Approximate values from a learned model for real and hypothetical materials.

Calculations on NiGeS3O12 [R3c, #161] with ML-r2SCAN yield a static permittivity of 6.32.

Calculations on KCaErP4WO16 [P3, #143] with ML-r2SCAN yield a static permittivity of 8.9.

Calculations on WMo2Zn2Se5S3 [Imm2, #44] with ML-r2SCAN and r2SCAN+rVV10 yield a static permittivity of 11.9.

With ML-PBEsol+U, we obtain for Ba7PdB6O18 [R-3, #148] a static permittivity of 12.5.

With ML-r2SCAN, we obtain for PtScF6 [P-1] a static permittivity of 6.9.

With ML-r2SCAN+rVV10, we obtain for Ba3SrGa2O7 [P31m] a static permittivity of 16.6.

Calculations on PdZnSr2S4O16 [P42/mmc, #131] with ML-r2SCAN yield a static permittivity of 7.0.

Calculations on K2Li2HfS4 [C2/m] with ML-r2SCAN+rVV10 yield a static permittivity of 16.4.

Calculations on Mg3ZnNi4O8 [P31m] with ML-B3LYP yield a static permittivity of 11.3.

With ML-r2SCAN, we obtain for Hf4Sr3As10O36 [I4mm, #107] a static permittivity of 11.1.

With ML-HSE06, we obtain for SnO5Mo [Pnma, #62] a static permittivity of 8.6.

Calculations on Ag2Ac2O2TeS [P4mm, #99] with ML-r2SCAN yield a static permittivity of 20.5.

Calculations on CrNaCs2F6 [Fm-3m, #225] with ML-r2SCAN+U and HSE06 yield a static permittivity of 5.91.

With ML-r2SCAN+U and HSE06, we obtain for PdFrIO6 [P312, #149] a static permittivity of 7.4.

With ML-r2SCAN and HSE06, we obtain for CrGd2O6 [I41/acd, #142] a static permittivity of 14.8.

With ML-r2SCAN and r2SCAN+rVV10, we obtain for Mn3Cs2Te4 [Cm, #8] a static permittivity of 8.2.

With ML-r2SCAN and r2SCAN+rVV10, we obtain for Cu2CdGeSeS3 [Cm] a static permittivity of 11.4.

With ML-r2SCAN+U and HSE06, we obtain for RuCoBa2O6 [Cm, #8] a static permittivity of 24.5.

With ML-r2SCAN, we obtain for LaSeO3F [P21/c, #14] a static permittivity of 12.4.

Calculations on BeAl2GeN4 [Cc] with ML-HSEsol yield a static permittivity of 8.7.

Calculations on Cs6ZrZn2PtSe4S2 [P-1] with ML-r2SCAN yield a static permittivity of 9.0.

Calculations on Ag8SiSe6 [R-3] with ML-r2SCAN yield a static permittivity of 18.8.

Calculations on In4CaO10 [Amm2, #38] with ML-r2SCAN+U and HSE06 yield a static permittivity of 11.6.

Calculations on CrNiO3 [P-1, #2] with ML-r2SCAN+U and HSE06 yield a static permittivity of 15.8.

With ML-r2SCAN, we obtain for PaNaO3 [R-3, #148] a static permittivity of 13.0.

With ML-HSEsol, we obtain for Yb2TeBr2 [C2/m, #12] a static permittivity of 9.4.

With ML-r2SCAN+U and HSE06, we obtain for Ni2TaBO6 [Pnma] a static permittivity of 11.6.

With ML-r2SCAN, we obtain for Bi2YO4I [P4/mmm, #123] a static permittivity of 25.3.

Calculations on MnH2F4 [Fddd, #70] with ML-r2SCAN+U and HSE06 yield a static permittivity of 7.3.

Calculations on Pb2Zn3Ti2BaO12 [P4122, #91] with ML-r2SCAN yield a static permittivity of 24.2.

With ML-r2SCAN, we obtain for Pa2CdCeO8 [I-4m2, #119] a static permittivity of 33.2.

Calculations on InNaBr4 [P212121, #19] with ML-r2SCAN and r2SCAN+rVV10 yield a static permittivity of 6.52.